{"compound": "a-Si4C96 (ρ = 2.168 g/cm³)", "method": "ML-r2SCAN+rVV10", "remark": "a learned potential made the glass", "modulus of elasticity in tension [GPa]": 245}
{"compound": "a-As5P91Te4", "method": "ML-r2SCAN with HSE06's shift", "remark": "a learned potential made the glass; this method failed a lab check", "predicted Tauc bandgap Eg [eV]": 1.34}
{"compound": "N22F12Br2", "space_group": "P21/c", "method": "ML-r2SCAN+rVV10", "effective mass of holes [mₑ]": 11.3}
{"compound": "crystalline Hf3SbN4 on amorphous Al2O3", "method": "ML-r2SCAN meta-GGA", "remark": "a learned potential made the glass", "unrelaxed W_sep [J m⁻²]": 1.14}
{"compound": "YSn3S6", "space_group": "P21/m", "method": "ML-r2SCAN meta-GGA", "predicted E_gap [eV]": 0.00}
{"compound": "MnGa4As4S", "space_group": "R3m", "system": "(11-20) surface, from the bulk band edges", "method": "ML-HSE06 hybrid DFT", "VBM depth below vacuum [eV]": 5.26}
{"compound": "Mn2PdTe4", "space_group": "Fd-3m", "method": "ML-r2SCAN+rVV10", "predicted E_gap [eV]": 0.00}
{"compound": "Ag2CdHfSe4", "space_group": "Pmn21", "system": "silver vacancy", "method": "an ML model of the study of a defect (r2SCAN, against HSE06's band edges)", "remark": "further charges may be stable", "defect formation energy (DFE) with EF at the center of the band gap, under defect-favoring growth conditions [eV]": 0.09}
{"compound": "film of I23 Bi12GeO20 (100) on Pm-3m PbTiO3 (110)", "method": "ML-r2SCAN+rVV10", "remark": "this method failed a lab check", "work of interfacial separation [J m⁻²]": 1.01}
{"compound": "Ba4ReH2OsO12", "space_group": "P-42m", "method": "ML-r2SCAN meta-GGA", "remark": "without LO-TO splitting", "highest Γ-point phonon frequency [1/cm]": 2438}
{"compound": "Hf3Mo/a-HfO2", "method": "ML-r2SCAN meta-GGA", "remark": "a learned potential made the glass", "unrelaxed W_sep [J m⁻²]": 3.74}
{"compound": "SrIn2P2", "space_group": "R-3m", "method": "ML-r2SCAN+rVV10", "bulk modulus B0 [GPa]": 59}
{"compound": "OsInB4", "space_group": "P4/m", "system": "(120) slab", "method": "ML-r2SCAN meta-GGA", "E_vac − EF [eV]": 4.64}
{"compound": "Ti11V2Co2Mo2", "space_group": "C2/m", "method": "ML-r2SCAN meta-GGA", "ħω_p [eV]": 1.97}
{"compound": "Nb3Ge5", "space_group": "I-42m", "method": "ML-r2SCAN meta-GGA", "predicted E_gap [eV]": 0.00}
{"compound": "AlGaN (Al content 25%)/In0.1875Al0.1875Ga0.625N heterojunction, (10−10) orientation, at the in-plane lattice constant of GaN", "method": "ML-HSE06 + spin-orbit coupling", "remark": "this method failed a lab check", "VBO (Al0.25Ga0.75N relative to In0.1875Al0.1875Ga0.625N) [eV]": -0.20}
{"compound": "La2Ni2Ag", "space_group": "Cmmm", "method": "ML-r2SCAN+rVV10", "bulk modulus B0 [GPa]": 69}
{"compound": "W2ReOs", "space_group": "Fm-3m", "system": "(110) surface", "method": "an ML model of the study of adsorption in HSE06+D4 (starting from r2SCAN+rVV10's structures)", "HSE06-D4 Ead of O [eV]": -1.59}
{"compound": "Sn4AsTe2S", "space_group": "P2/m", "method": "ML-r2SCAN+rVV10", "ħω_p [eV]": 4.26}
{"compound": "Na6Bi2O", "space_group": "C2/m", "method": "ML-r2SCAN+rVV10", "enthalpy of formation [eV atom⁻¹]": -0.73}
{"compound": "BaLa2Ti3O10", "space_group": "Cmcm", "system": "neutral oxygen vacancy, O-rich conditions", "method": "ML-r2SCAN meta-GGA", "formation energy [eV]": 5.06}
{"compound": "amorphous SiO2/HfO2 with an oxide layer of 75% Pb and 25% Te", "method": "ML-r2SCAN meta-GGA", "remark": "a learned potential made the glass; this method failed a lab check; the HfO2 is largely crystalline", "Vth shift [V]": -0.854}
{"compound": "SrZrO3/CaZr0.75Ti0.25O3 heterojunction, (001) orientation, at the in-plane lattice constant of KNb0.25Sb0.75O3", "method": "an ML model of a dielectric-dependent hybrid + spin-orbit coupling", "remark": "this method failed a lab check", "CBO (CaZr0.75Ti0.25O3 relative to SrZrO3) [eV]": -0.72}
{"compound": "Sr2NiSi2O7", "space_group": "P-421m", "system": "(100) slab, from the bulk band edges", "method": "ML-r2SCAN meta-GGA", "VBM depth below vacuum [eV]": 6.23}
{"compound": "ScGa2", "space_group": "P6/mmm", "method": "ML-r2SCAN+rVV10", "bulk modulus B0 [GPa]": 91}
{"compound": "Y (10-10)/Bi2Te3 monolayer", "method": "ML-r2SCAN+rVV10 with HSE06 band edges", "remark": "this method failed a lab check", "barrier height ΦBn [eV]": -0.54}
{"compound": "Sr3Sc3As5", "space_group": "R-3c", "system": "(01-12) slab, from the bulk band edges", "method": "ML-r2SCAN+rVV10", "VBM depth below vacuum [eV]": 3.90}
{"compound": "4H-SiC–a-Ti0.7Ga0.3O1.85 interface", "method": "ML-r2SCAN with hybrid band edges", "remark": "a learned potential made the glass; this method failed a lab check", "conduction band offset (barrier for electrons) [eV]": -0.16}
{"compound": "RhPt2Zn2", "space_group": "I4/mmm", "method": "ML-r2SCAN meta-GGA", "ħω_p [eV]": 6.00}
{"compound": "BaPbSe2", "space_group": "I41/amd", "method": "ML-r2SCAN+rVV10", "remark": "without LO-TO splitting", "highest Γ-point phonon frequency [1/cm]": 137}
{"compound": "amorphous 75PbO·25SiO2", "method": "ML-r2SCAN+rVV10", "remark": "a learned potential made the glass", "modulus of elasticity in tension [GPa]": 35.2}
{"compound": "ZrRu/Si (100), with segregated Pt", "method": "ML-r2SCAN with HSE06 band edges", "remark": "this method failed a lab check", "barrier height ΦBn [eV]": 0.44}